{"compound": "CaTiN2", "space_group": "#129", "method": "ML-r2SCAN", "in-plane electron effective mass m*ab [m_e]": 0.247}
{"compound": "Ca2SnO4", "space_group": "#55", "method": "ML-r2SCAN", "first-moment Debye temperature [K]": 642}
{"compound": "Gd3Zn6Ga2Fe6Pd12", "space_group": "I4/mmm", "method": "ML-r2SCAN", "ρλ along the worst axis [×10⁻¹⁶ Ω m²]": 33.9}
{"compound": "SrCdSb2", "space_group": "#62", "method": "ML-r2SCAN+rVV10", "volume-specific absorption cross-section σ_abs/V of a small sphere in H₂O (400–700 nm) [μm²/μm³]": 9.5}